| formula | symmetry | method | rigidity modulus [GPa] |
|---|---|---|---|
| orthorhombic Ba5Mg5Cu4Pd4 | Cmmm, No. 65 | ML-r²SCAN | 16.1 |
| triclinic Ag16PdSc15S24Se8 | P1, No. 1 | ML-r2SCAN+rVV10 | 21.2 |